# Surrogate-model predictions for known or invented materials (not first-principles results)

Compound	Symmetry	Method	Im ε_inter at ħω = 1.25 eV
AgGa2Cs2	No. 166	ML-r2SCAN meta-GGA	9.1
Sr2Cu6P5	No. 139	ML-r2SCAN meta-GGA	9.0
MgPd4Pt2	C2/m	ML-r2SCAN meta-GGA	46.2
Y3Ga2Sn2	No. 71	ML-r2SCAN meta-GGA	16.7